Properties predicted by machine learning for known or invented materials (not calculations):

| Compound | Theory | Remark | Valence-band edge of NaHoS2 above that of Ag2BaS2 [eV] |
|---|---|---|---|
| R-3m NaHoS2(0001) on P-3m1 Ag2BaS2(0001) | ML-r2SCAN+rVV10 with HSE06 band edges | 4f levels left out | -0.58 |